Predictions of a model fitted to DFT for possibly hypothetical materials (not calculations):

Zr₇PS₁₂ in R-3, #148; ML-r2SCAN; shear elastic modulus 31.6 GPa
ordered Cs₂TeSe₁.₅S₀.₅ in Pm, #6; ML-r2SCAN; shear elastic modulus 7.8 GPa
GaMgLa₂ in P4mm, #99; ML-r2SCAN; shear elastic modulus 24.0 GPa
La₄TaVCrSbRu₂ in P4/mmm, #123; ML-r2SCAN; shear elastic modulus 34.0 GPa
Hf5NiRu6 in Immm; ML-r2SCAN; shear elastic modulus 100 GPa
La3SmZrCl3O3F7 in C2; ML-r2SCAN+rVV10; shear elastic modulus 43.2 GPa
Bi₂OsTi₄ in I4/mcm, #140; ML-r2SCAN; shear elastic modulus 50 GPa
Co₄Ga₁₀Mn₃B in P-3m1, #164; ML-r2SCAN; shear elastic modulus 61 GPa